Estimates for ideal, clean interfaces

| Compound | Theory | Remark | Work of separation W$_{sep}$ [J/m^2] |
|---|---|---|---|
| ScGe$_2$(001) on a NiSb(10$\bar{1}$0) substrate | ML-predicted r²SCAN+rVV10 | - | 1.4 |
| Pd$_4$S(110) on a NiSi$_2$(110) substrate | ML-predicted r²SCAN+rVV10 | - | 3.4 |
| ScAl$_3$(111) on an AlPO$_4$(0001) substrate | ML-predicted r²SCAN+rVV10 | this method failed a lab check: work of separation | 1.4 |
| LaCd(100) on a La$_4$Ti$_3$O$_{12}$(10$\bar{1}$4) substrate | ML-predicted r²SCAN+rVV10 | this method failed a lab check: work of separation | 1.7 |